Machine-learning estimates for possibly hypothetical materials

ML-r2SCAN meta-GGA run on Sc5Pd2Zr in Immm finished: reflectance (550 nm) = 53 %
ML-r2SCAN meta-GGA run on Nb6IrAl in Pm-3, neutral Al vacancy, Al-rich finished: change of net moment = 0.0 μB
ML-r2SCAN meta-GGA run on Hf2TaVN2 in P4mm finished: interband ε2 (3 eV) = 13
ML-r2SCAN meta-GGA run on TiNi5Zn2 in I4/mmm finished: longitudinal sound speed = 5.9 km/s
ML-r2SCAN meta-GGA run on MoRhAl5 in P4/mmm finished: width of hyperbolic range = 0.00 eV
ML-r²SCAN+U shifted to the HSE06 gap run on Ni3TeO6 in R-3 finished: estimated onset above band gap = 0.67 eV
ML-r²SCAN shifted to the HSE06 gap run on AcO2 in P-1 finished: onset of direct absorption at 1 per μm = 5.0 eV
ML-r2SCAN meta-GGA run on La4TiBi3AsSe2 in Cmmm finished: resistivity times mean free path = 76 ×10⁻¹⁶ Ω m²